Sc₂O₃(110) (bixbyite structure)–Cu(001) interface / ML-r²SCAN+rVV10 with HSE06 band edges / Schottky barrier Φn: 2.23 eV
Ga(010) on HfO2(111) (baddeleyite structure) / ML-r²SCAN+rVV10 with HSE06 band edges / Schottky barrier Φn: 1.72 eV
LaScO₃(100) (orthorhombic perovskite structure)–Na(110) interface / ML-r²SCAN+rVV10 with HSE06 band edges / Schottky barrier Φn: 1.45 eV
Ni(001) on SrO(110) (rock salt structure) / ML-r²SCAN+rVV10 with HSE06 band edges / Schottky barrier Φn: 1.73 eV
W(110) on Pb-ended PbTiO3(100) (tetragonal perovskite structure) / ML-r²SCAN+rVV10 with HSE06 band edges / Schottky barrier Φn: 0.67 eV
CeO₂(111) (fluorite structure)–CuAu(101) interface / ML-r²SCAN+rVV10 with HSE06 band edges / Schottky barrier Φn: 0.86 eV
MgAl₂O₄(001) (spinel structure)–Rh(001) interface / ML-r²SCAN+rVV10 with HSE06 band edges / Schottky barrier Φn: 3.58 eV
Cu(111) on SnO(001) (litharge structure) / ML-r²SCAN+rVV10 with HSE06 band edges / Schottky barrier Φn: -0.34 eV
In(101) on YF3(001) (β-YF3 structure) / ML-r²SCAN+rVV10 with HSE06 band edges / Schottky barrier Φn: 3.93 eV
ZnWO₄(010) (wolframite structure)–CuPd(110) interface / ML-r²SCAN+rVV10 with HSE06 band edges / Schottky barrier Φn: 0.89 eV
NaCl(001) (rock salt structure)–Na(110) interface / ML-r²SCAN+rVV10 with HSE06 band edges / Schottky barrier Φn: 1.28 eV
Si₂N₂O(010) (sinoite structure)–Ir(001) interface / ML-r²SCAN+rVV10 with HSE06 band edges / Schottky barrier Φn: 4.46 eV
Hf-terminated SrHfO₃(101) (orthorhombic perovskite structure)–CuAu(101) interface / ML-r²SCAN+rVV10 with HSE06 band edges / Schottky barrier Φn: 2.90 eV
ZrO₂(210) (polar orthorhombic hafnia structure)–Zr(0001) interface / ML-r²SCAN+rVV10 with HSE06 band edges / Schottky barrier Φn: 1.08 eV
NaF(001) (rock salt structure)–CuZn(110) interface / ML-r²SCAN+rVV10 with HSE06 band edges / Schottky barrier Φn: 4.11 eV
CaWO₄(112) (scheelite structure)–Zr(0001) interface / ML-r²SCAN+rVV10 with HSE06 band edges / Schottky barrier Φn: 0.98 eV